Crystal & Space group & System & Theory & Defect formation energy E_form of a closely spaced antisite pair [eV] \\
\hline
NiSbSe & P213 & Ni and Sb on each other's sites, charge: 0 & ML-r2SCAN meta-GGA & 3.48 \\